Predictions of a model fitted to DFT (not simulated directly)

[ML-r2SCAN+rVV10] amorphous Zn92Pb8 oxide (remark: a learned potential made the glass): formation energy = -1.53 eV atom⁻¹
[ML-r2SCAN+rVV10] amorphous Al₀.₄₉Hf₀.₂₉Nb₀.₂₂O₁.₈₆₅ (remark: a learned potential made the glass): formation energy = -3.28 eV atom⁻¹
[ML-r2SCAN+rVV10] amorphous Al66Lu26Fe8 oxynitride with 36% N (remark: a learned potential made the glass): formation energy = -2.56 eV atom⁻¹
[ML-r2SCAN+rVV10] amorphous Ti88Si12 oxide (remark: a learned potential made the glass): formation energy = -3.24 eV atom⁻¹
[ML-r2SCAN+rVV10] amorphous Al₀.₃₅Te₀.₃₁S₀.₃₄ (remark: a learned potential made the glass): formation energy = -0.71 eV atom⁻¹
[ML-r2SCAN+rVV10] amorphous Hf₀.₂₄N₀.₅₁H₀.₂₅ (2.581 g/cc) (remark: a learned potential made the glass): formation energy = -1.24 eV atom⁻¹
[ML-r2SCAN+rVV10] amorphous Ta₀.₈₂Y₀.₁₈O₂.₃₂ (remark: a learned potential made the glass): formation energy = -3.17 eV atom⁻¹
[ML-r2SCAN+rVV10] amorphous Sc₀.₂B₀.₅₆H₀.₂₄ (1.544 g/cc) (remark: a learned potential made the glass): formation energy = -0.32 eV atom⁻¹